Calculated results with some random noise added

## monoclinic HfO2 (space group P21/c), La in place of one Hf atom paired with an extra, interstitial Li atom
approximate HSE06 results
binding energy (Fermi level at mid-gap): 0.41 eV

## alpha-Al2O3 (space group R-3c), C on O's site next to Zn on Al's site
approximate HSE06 results
remark: C_O–Zn_Al(+3) has rearranged away from the named sites
+3/+2 level below the conduction band minimum: 5.48 eV